{"formula": "intermetallic Ta3Fe5Al2(110)", "sg": "P4/mbm", "xc": "an ML model of the study of adsorption in HSE06 (starting from r2SCAN's structures)", "H adsorption energy (HSE06) [eV]": -1.1}
{"formula": "intermetallic IrBe2(001)", "sg": "I4/mmm", "xc": "an ML model of the study of adsorption in HSE06+D4 (starting from r2SCAN's structures)", "E_ads of CO (HSE06+D4) [eV]": -1.5}